Predictions of a model fitted to DFT for real and hypothetical materials:

ML-r2SCAN predicts that Be₂Si₅N₈ (Cc, no. 9) (T/K = 300) has a lattice thermal diffusivity of 35.9 mm²/s.

ML-r2SCAN gives Ba2SiGa2 (Immm) an interband ε2 (0.5 eV) of 16.2.

ML-r2SCAN predicts that Zr₅CuIn₄ (P4/mmm, no. 123) has a reflectance (650 nm) of 48.0 %.

ML-r²SCAN+U predicts that Pu(AsO₄)Cl (Cmcm, no. 63) has a vibrational free energy (50 K) of 61.6 meV/atom.

ML-r²SCAN shifted to the HSE06 gap predicts that Bi2CuSbS5 (Cmc21) has a refractive index at long wavelengths of 3.51.

ML-r2SCAN predicts that K₃LiAs₂O₇ (C222₁, no. 20) has an electron mass (along c) of 0.56 m_e.

ML-r2SCAN gives Zr₃Al₃N₅ (P6₃/mmc, no. 194) a states at the Fermi level of 0.121 per eV per atom.

ML-r2SCAN predicts that ordered Ba₀.₅Ca₀.₅Cu (Amm2, no. 38) has an interband ε2 (1.5 eV) of 15.5.

ML-HSE06 with spin–orbit coupling predicts that the In₀.₃₇₅Ga₀.₆₂₅As/Al₀.₃₇₅Ga₀.₆₂₅As₀.₆₂₅Sb₀.₃₇₅ heterojunction, strained to Al₀.₆₂₅Ga₀.₃₇₅As (001) has a predicted first layer's gap of 0.80 eV.

ML-r²SCAN+rVV10 gives CaPdO3 (Cmcm) a Young's modulus of 224 GPa.

ML-r2SCAN gives Ca3Co2Ru (P4/mmm) an interband ε2 (1.5 eV) of 19.6.

ML-r2SCAN predicts that Dy2NpS3 (I4/mmm) has a cohesive energy of 5.80 eV/atom.